Surrogate-model predictions

Formula; Theory; Work of separation per unit area [J/m²]
tetragonal Cs2HgO2(001)/cubic PbTiO3(100) stack; estimated r2SCAN+rVV10; 0.36
body-centered cubic W(111)/hexagonal TiB2(0001) stack; estimated r2SCAN+rVV10; 5.02